Estimates, from a fitted model

For each compound: ML-estimated band-gap energy [eV]; ML-estimated thermal conductivity κ [W m⁻¹ K⁻¹]
NaFeSe2O6, 2.57, 2.4
Sb$_{2}$S$_{1.89}$Se$_{1.11}$, 1.35, 1.1
AgInO$_{4}$Zn$_{2}$, 2.32, 6.3
FeKO$_{9}$Sb$_{5}$, 1.94, 1.5
SnS0.02Se1.98, 1.20, 4.9
Cmcm RbLaZnTe3, 2.00, 0.8
CsDyO$_{4}$Si, 6.49, 1.6
K$_{3}$PS$_{11}$Ta$_{2}$, 2.27, 1.0
In$_{3}$K$_{3}$LiSe$_{8}$Y, 2.44, 0.8
NaGaS2, 3.55, 3.5
AgFeIn$_{2}$S$_{4}$, 1.44, 1.7
Mg$_{0.95}$Mn$_{0.05}$P$_{2}$, 1.71, 4.9
Ca$_{7}$Li$_{2}$Sn$_{4}$, 0.68, 1.2
Bi$_{2}$CoTe$_{4}$, 0.07, 1.3
KAg2SbS2.7O0.3, 2.07, 0.31
W$_{0.3}$Mo$_{0.7}$S$_{2}$, 1.99, 74
As$_{4}$HgSi$_{2}$Zn, 1.32, 2.7
Al$_{0.94}$Ga$_{0.06}$N, 5.84, 38
N$_{0.97}$C$_{0.03}$, 7.38, 1.6
CsPb$_{0.44}$Sn$_{0.56}$I$_{3}$, 1.32, 0.30
Nb$_{1.25}$Ta$_{0.75}$O$_{5}$, 3.46, 2.6
LuO7Sn2Tb, 4.62, 1.9
O$_{25}$Ta$_{9}$V, 3.74, 2.7
Al$_{5}$CsSe$_{12}$Sr$_{4}$, 3.29, 0.70
MgMoNi$_{2}$O$_{6}$, 2.04, 4.5
Ga1.985Al0.1S3, 3.08, 2.2
AsOsSe, 0.99, 11
Ir$_{0.8}$K$_{0.2}$FeO$_{3}$, 0.97, 6.0
Na$_{2}$S$_{2}$Sr, 3.96, 4.7
Cl$_{2}$La$_{2}$O$_{7}$Ta$_{2}$, 4.26, 2.0
GeHgLi2Te4, 0.70, 1.0
Br$_{2}$O$_{8}$Rb$_{4}$Zn, 5.03, 0.78